Machine-learning estimates for materials that may not exist (not simulated directly)

1. 2L-TaFeTe3: ML-r²SCAN+rVV10 (remark: this method failed a lab check) work of adhesion (W_ad) 0.334 J m⁻²
2. tetragonal Y5SiS4 (I4/m, No. 87): ML-r²SCAN, from the Fermi surface ⟨ω_p⟩ 4.91 eV